Approximate values from a learned model for real and hypothetical materials (not first-principles results)

Ba4Sc2Br7Cl7 (space group P21) was studied in ML-HSE06, where its electronic permittivity equals 3.3.

P21/m hafnium triselenide (10-1) grown on Fm-3m calcium selenide (100), fit 2 was studied in ML-r2SCAN+rVV10 with HSE06 band edges, where its valence offset (film less substrate) equals 0.6 eV.

Within ML-r2SCAN, a-HfO2 with a largely disordered MgRu overlayer, interfacial oxygen 4.5 nm⁻² (remark: a learned potential made the glass) is found to have a unrelaxed work of separation of 4.2 J/m².

W7Tc2Ge (space group P4/mmm) was studied in ML-r2SCAN, where its formation energy equals 0.1 eV per atom.

Within ML-r2SCAN+U, the (Mo_Ni + Ni_Mo) defect complex in NiMoO4 (space group P2/c) (charge: 0) is found to have an energy to exchange two nearby atoms of 3.6 eV.

Hf2TeO6 (space group P2/m) was studied in ML-HSE06, where its electronic permittivity equals 4.6.

a-SiO2 with a NbTi overlayer was studied in ML-r2SCAN (remark: a learned potential made the glass; this method failed a lab check), where its effective work function equals 3.9 eV.

P3121 GeO2(10-10) on Cmce Bi2TeO6(010) was studied in ML-r2SCAN+rVV10 (remark: this method failed a lab check), where its work of separation equals 2.6 J/m².

amorphous Sr46Si45Ta9 oxide was studied in an ML model of a learned potential, where its density equals 4.0 g/cm³.

Within ML-r2SCAN and r2SCAN+rVV10, ZnNiP2S6 (space group P21) is found to have a static dielectric constant of 9.

Within ML-r2SCAN, PbPtS (space group P213) (remark: without LO-TO splitting) is found to have a highest zone-center phonon frequency of 289 cm⁻¹.

Within ML-HSE06, K2AgInSb2 (space group Ibam) is found to have a predicted band gap of 0.4 eV.

Within ML-r2SCAN+rVV10 with HSE06 band edges, I4/mmm calcium peroxide (001) grown on C2/c bismuth dioxide (11-1) is found to have a valence offset (film less substrate) of 0.6 eV.

A neutral Pd vacancy in Sr2Pd3AuSn4 (space group P-4m2) (Pd-rich) was studied in ML-r2SCAN, where its formation energy equals 1.2 eV.

Within an ML model of a dielectric-dependent hybrid with spin–orbit coupling, Ba0.5Pb0.5Hf0.25Sn0.75O3/Sr0.5Pb0.5Sn0.75Ti0.25O3 grown on SrTiO3(001) (remark: this method failed a lab check) is found to have a hole barrier from the first layer into the second of -0.4 eV.

A substitutional N impurity at the O site in hexagonal perovskite Ba3MgSb2O9 was studied in ML-r2SCAN with HSE06 band edges (remark: further charges may be stable), where its transition level above valence band (0/-1) equals 2.1 eV.